Crystal & Space group & Case & Method & Result \\
\hline
As$_2$BiSe$_2$ & #14 & (100) surface & ML-r2SCAN meta-GGA & adsorption energy of CH3 by r2SCAN 1.17 eV \\
DyFeO & #129 & (001) surface & ML-r2SCAN meta-GGA & adsorption energy of O by r2SCAN -1.23 eV \\
NiSbAs & #198 & (110) surface & ML-r2SCAN meta-GGA & adsorption energy of CO by r2SCAN -1.16 eV \\
FeCoSi & #164 & (11-22) surface & ML-RPBE & adsorption energy of C by RPBE 1.92 eV \\
Er3Ni7C2 & P63/mmc & (0001) surface & ML-RPBE & adsorption energy of C by RPBE 2.17 eV \\
Y2NbN & Immm & (103) surface & an ML model of the study of adsorption in HSE06 (starting from r2SCAN's structures) & adsorption energy of F by HSE06 -3.00 eV \\
Mn$_3$PdSi & #19 & (011) surface & ML-RPBE & adsorption energy of COOH by RPBE -1.05 eV \\
Ga$_{10}$Co$_4$PIr$_4$Rh & #44 & (101) surface & ML-r2SCAN meta-GGA & adsorption energy of N by r2SCAN 0.03 eV \\
FeRu$_3$ & #187 & (0001) surface & ML-r2SCAN meta-GGA & adsorption energy of OH by r2SCAN -0.65 eV \\
Ca4Al3Si & Imm2 & (001) surface & ML-RPBE & adsorption energy of N by RPBE -0.91 eV \\
HfAs2O7 & Pa-3 & (100) surface & an ML model of the study of adsorption in HSE06 (starting from r2SCAN's structures) & adsorption energy of H by HSE06 -0.12 eV \\
SrMgGa3 & I-4m2 & (001) surface & an ML model of the study of adsorption in HSE06 (starting from r2SCAN+rVV10's structures) & adsorption energy of H by HSE06 -0.29 eV \\
Ti$_3$AlN & #221 & (100) surface & an ML model of the study of adsorption in HSE06 (starting from r2SCAN's structures) & adsorption energy of C by HSE06 0.21 eV \\
Y8Cu7NiRh8 & P31m & (2-1-13) surface & an ML model of the study of adsorption in HSE06+D4 (starting from r2SCAN's structures) & adsorption energy of CH3 by HSE06+D4 -0.02 eV \\
TiMoGe4 & P6222 & (22-43) surface & ML-RPBE & adsorption energy of C by RPBE 2.43 eV \\
O$_3$Bi$_2$Se$_2$ & #199 & (110) surface & ML-RPBE & adsorption energy of N by RPBE 1.83 eV \\
Mn5Au2Al & I4/mmm & (114) surface & ML-RPBE & adsorption energy of H by RPBE -0.49 eV \\
Ba$_6$RhAu$_2$ & #14 & (111) surface & ML-RPBE & adsorption energy of H by RPBE -0.46 eV \\
Cs2Ba3Au18 & Fmm2 & (010) surface & an ML model of the study of adsorption in HSE06+D4 (starting from r2SCAN's structures) & adsorption energy of O by HSE06+D4 1.20 eV \\
Ru$_2$NiTe$_3$ & #7 & (010) surface & ML-r2SCAN meta-GGA & adsorption energy of H by r2SCAN -0.41 eV \\
Cr$_2$Co$_{13}$ & #2 & (-113) surface & ML-RPBE & adsorption energy of C by RPBE 1.63 eV \\
K$_5$AuO$_2$Se & #123 & (105) surface & an ML model of the study of adsorption in HSE06 (starting from r2SCAN's structures) & adsorption energy of H by HSE06 -0.28 eV \\
ZnIn$_2$SiP$_4$ & #82 & (100) surface & an ML model of the study of adsorption in HSE06+D4 (starting from r2SCAN+rVV10's structures) & adsorption energy of H by HSE06+D4 -0.45 eV \\
Cu8Mn3 & C2/m & (113) surface & ML-r2SCAN meta-GGA & adsorption energy of F by r2SCAN -1.11 eV \\
TiTe & #160 & (10-110) surface & ML-r2SCAN meta-GGA & adsorption energy of CH3 by r2SCAN 0.02 eV \\
SrHgGe & #186 & (10-10) surface & ML-RPBE & adsorption energy of CO by RPBE -0.52 eV \\
TiSnCa & #129 & (112) surface & ML-RPBE & adsorption energy of CO by RPBE -1.94 eV \\
Y$_8$S$_3$N$_4$ & #12 & (001) surface & an ML model of the study of adsorption in HSE06+D4 (starting from r2SCAN's structures) & adsorption energy of O by HSE06+D4 -3.47 eV \\
CaThMn$_4$B$_2$P$_2$Pd$_{14}$ & #129 & (001) surface & ML-RPBE & adsorption energy of S by RPBE -1.64 eV \\
NdPd2Ge2 & I4/mmm & (105) surface & an ML model of the study of adsorption in HSE06 (starting from r2SCAN's structures) & adsorption energy of S by HSE06 -1.78 eV \\
Zr$_2$Ta$_{21}$Ga$_8$Si$_8$ & #218 & (110) surface & ML-r2SCAN meta-GGA & adsorption energy of H2O by r2SCAN -1.13 eV \\
CoPbS & #61 & (010) surface & an ML model of the study of adsorption in HSE06+D4 (starting from r2SCAN's structures) & adsorption energy of H by HSE06+D4 -0.20 eV \\